Surrogate-model predictions

Task: estimate the estimated HSE06 result for the Se_N-Co_i complex in hexagonal BN.
Answer: binding energy (positive if they attract) (Se_N(+1) + Co_i(0) → Se_N–Co_i(+1)) 0.64 eV

Q: What does ML-predicted HSE06 give for the Se_Si-V_C pair in 4H-SiC?
A: The pair binding energy at total charge +4 is -0.96 eV.